# Learned estimates of DFT results for possibly hypothetical materials

MgTa2TlZn2Cu2 [Fm-3m] / ML-r2SCAN / shear modulus 43.3 GPa